ML-HSE06 predicts that triclinic Na2Ca2EuBiO6 in P-1 has an estimated band gap of 2.24 eV.
ML-r²SCAN predicts that orthorhombic Sc5MgPd6 in Immm has an estimated band gap of 0.00 eV.
ML-r²SCAN+rVV10 gives Na2RbK2CuSb2 in P1 an electron effective mass of 0.233 electron masses.
ML-HSE06 with spin–orbit coupling gives the Al0.875Ga0.125P0.6875Sb0.3125–AlAs heterointerface grown on AlP(001) (remark: this method failed a lab check) a hole barrier from the first layer into the second of 0.52 eV.
ML-HSE06 with spin–orbit coupling predicts that the InAs0.0625P0.9375–GaAs0.0625Sb0.9375 heterointerface grown on InAs0.875P0.125(001) (remark: this method failed a lab check) has a hole barrier from the first layer into the second of -0.83 eV.
ML-r²SCAN, quasi-harmonic to first order predicts that NiBe2 in Pnma has a mean linear thermal expansion at 300 K by r2SCAN of 10.3 10⁻⁶/K.
ML-RPBE gives the (001) surface of tetragonal Zn8InGa4Sb in P4mm an adsorption energy of S by RPBE of -0.17 eV.
ML-r²SCAN+rVV10 gives trigonal ZnAl4S7 in P-3m1 a bulk modulus of 44.0 GPa.
ML-r²SCAN with HSE06 band edges gives Zr on 6H-SiC(000-1) (remark: this method failed a lab check) an electron barrier of 0.71 eV.
ML-r²SCAN predicts that trigonal K3MnCd3S6O13 in P31m has a mean lattice thermal conductivity with one isotope of each element at 300 K by the Boltzmann equation in r2SCAN of 0.82 W/(m K).
ML-PBEsol predicts that the (331) surface of cubic Mn4Ni3As4 in P-43m has a work function of 4.52 eV.
an ML model of the study of adsorption in HSE06 (starting from r²SCAN+rVV10's structures) gives the (0001) surface of trigonal Pt5Nb in P-3m1 an adsorption energy of O by HSE06 of 1.94 eV.